Estimated by a model fitted to DFT

Task: estimate the ML-HSE06 result for Ge on C's site next to Ge on Si's site in 4H-SiC.
Answer: binding energy (positive if they attract) (Ge_C(0) + Ge_Si(0) → Ge_C–Ge_Si(0)) -0.1 eV

Q: What does ML-HSE06 give for the first-neighbour pair formed by the Fe interstitial and substitutional Mg on the Si site in c-Si?
A: The fixed-charge binding energy for Mg_Si(-2) + Fe_i(+1) → Mg_Si–Fe_i(-1) is 1.33 eV.

Task: estimate the surrogate HSE06 result for the 1NN complex of P occupying one C site with an extra Cl atom between lattice sites in C (space group Fd-3m).
Answer: binding energy (positive if they attract) (P_C(+1) + Cl_i(0) → P_C–Cl_i(+1)) 0.03 eV

Q: What does ML-estimated HSE06 give for Nb on Hf's site next to interstitial Cu in monoclinic HfO2 (remark: shallow levels aren't counted)?
A: The energy of the +2/+1 transition above the valence band top is 3.43 eV.

Task: estimate the ML-HSE06 result for one S atom in place of a host O atom and Ga on the O sublattice side by side in α-quartz SiO2 (space group P3221).
Answer: fixed-charge binding energy for Ga_O(+2) + S_O(0) → Ga_O–S_O(+2) 1.52 eV

Task: estimate the ML-estimated HSE06 result for a nearest-neighbor pair of the S vacancy and Sr in place of one Zn atom in zinc-blende ZnS (space group F-43m).
Answer: equilibrium binding energy at the valence band's top 0.83 eV

Task: estimate the ML-predicted r2SCAN result for mobile interstitial C carrying total charge 0 in zircon, ZrSiO4.
Answer: migration barrier 1.43 eV

Task: estimate the ML-estimated HSE06 result for a complex of substitutional Ta on the In sublattice and Ti substituting for Zn in crystalline InGaZnO4, with Ga and Zn ordered in rows.
Answer: binding energy for E_F pinned at the conduction band's bottom -0.92 eV

Task: estimate the ML-estimated HSE06 result for Ta at a site normally held by Si next to the Fe-on-Si substitution in hafnon, HfSiO4.
Answer: binding energy for Fe_Si(+2) + Ta_Si(+1) → Fe_Si–Ta_Si(+3) -0.57 eV

Q: What does surrogate HSE06 give for a Cu atom occupying a Zr site paired with a Zn atom occupying a Zr site in m-ZrO2?
A: The binding energy (Fermi level at the host's own trapped hole's level) is 0.62 eV.

Task: estimate the ML-HSE06 result for a complex of P substituting for Zn and C at a site normally held by Se at nearest-neighbour separation in zinc-blende ZnSe (space group F-43m) (remark: shallow levels aren't counted).
Answer: location of ε(+1/0) above the valence band edge 0.36 eV

Q: What does ML-predicted HSE06 give for a complex of a single Li interstitial and the Be-on-Ce substitution at nearest-neighbour separation in fluorite CeO2?
A: The complex binding energy, Be_Ce(-3) + Li_i(+1) → Be_Ce–Li_i(-2) is 1.38 eV.

Task: estimate the estimated HSE06 result for the Mo_La-Sr_La complex in A-type La2O3.
Answer: binding energy for Mo_La(0) + Sr_La(-1) → Mo_La–Sr_La(-1) 0.12 eV

Task: estimate the ML-predicted HSE06 result for C on Al's site next to S on N's site in wurtzite AlN.
Answer: binding energy (positive if they attract) (Fermi level at the valence band's top) 0.32 eV

Task: estimate the ML-estimated HSE06 result for a complex of Ba replacing a Zn atom and a F atom occupying an O site in wurtzite ZnO.
Answer: binding energy (positive if they attract) (Fermi level at mid-gap) 0.37 eV

Task: estimate the ML-estimated HSE06 result for Cd on Hf's site next to Y on Zr's site in Hf0.5Zr0.5O2 in hafnia's polar orthorhombic form, with Hf and Zr in alternate (001) planes.
Answer: binding energy (positive if they attract) (Cd_Hf(+1) + Y_Zr(0) → Cd_Hf–Y_Zr(+1)) 0.68 eV

Task: estimate the estimated r2SCAN result for W on interstitial sites with charge +1 in CdTe (space group F-43m) (zinc-blende).
Answer: kinetic barrier to long-range diffusion 0.87 eV

Q: What does ML-predicted HSE06 give for the +2 state of diffusing Zn interstitials in Si3N4 (β-phase)?
A: The migration enthalpy is 0.09 eV.

Q: What does surrogate HSE06 give for Li occupying one In site adjacent to Cu substituting for In in bixbyite In2O3 (remark: shallow levels aren't counted)?
A: The thermodynamic +2/+1 level above the valence band is 0.11 eV.

Task: estimate the ML-predicted HSE06 result for substitutional K on the Mo site directly beside K at a site normally held by Mo in molybdenite (MoS2) (space group P63/mmc) (remark: shallow levels aren't counted).
Answer: transition level above valence band (-1/-2) 0.6 eV

Task: estimate the estimated HSE06 result for substitutional Ta on the Ga site next to Fe substituting for Ga in β-Ga2O3 (remark: shallow levels aren't counted).
Answer: location of ε(+2/+1) above the valence band edge 2.85 eV

Task: estimate the ML-predicted HSE06 result for Sn on the Si sublattice adjacent to interstitial F in orthorhombic Si2N2O (remark: shallow levels aren't counted).
Answer: thermodynamic charge transition level (0/-1) from the valence band 1.05 eV

Task: estimate the estimated HSE06 result for interstitial K paired with a single Cr interstitial at nearest-neighbour distance in rutile SnO2 (space group P42/mnm) (remark: shallow levels aren't counted).
Answer: transition level above valence band (+4/+3) 1.12 eV

Q: What does ML-r2SCAN give for Zr migration by the vacancy mechanism in TiN (space group Fm-3m) (rock-salt, on N's site, paired with a vacancy of N)?
A: The long-range migration barrier is 3.87 eV.

Task: estimate the ML-HSE06 result for a nearest-neighbor pair of a Ni atom at an interstitial site and Zn in place of one Ge atom in germanium (remark: shallow levels aren't counted).
Answer: -1/-2 level below the conduction band minimum 0.23 eV

Task: estimate the ML-estimated HSE06 result for N on P's site next to Y on In's site in zinc-blende InP.
Answer: binding energy in the neutral charge state 0.39 eV

Task: estimate the ML-HSE06 result for a Ga_Si substitution next to nitrogen replacing a silicon atom in zinc-blende SiGe (space group F-43m) (an ordered alloy) (remark: shallow levels aren't counted).
Answer: thermodynamic charge transition level (-1/-2) from the valence band 1.01 eV

Q: What does estimated HSE06 give for Cd at a Ga site next to Cu at a Ga site in zinc-blende GaP (remark: shallow levels aren't counted)?
A: The 0/-1 thermodynamic level (from VBM) is 0.12 eV.

Q: What does estimated HSE06 give for Sn on Ca's site next to interstitial Be in fluorite CaF2?
A: The energy released by the reaction Sn_Ca(-2) + Be_i(0) → Sn_Ca–Be_i(-2) is 1.35 eV.

Q: What does ML-estimated HSE06 give for a single P atom replacing N and a single N interstitial on neighbouring sites in cubic BN?
A: The pair binding energy (P_N(0) + N_i(-1) → P_N–N_i(-1)) is 0.51 eV.

Task: estimate the ML-HSE06 result for one Li atom in place of a host Ga atom with the N_As substitutional defect as its nearest neighbour in zinc-blende GaAs.
Answer: binding energy (positive if they attract) (between neutral defects) 0.67 eV

Task: estimate the ML-estimated HSE06 result for a complex of substitutional O on the N site and substitutional Ti on the Ga site at nearest-neighbour separation in wurtzite GaN (space group P63mc).
Answer: Fermi-level-dependent binding energy at the conduction band's bottom 0.24 eV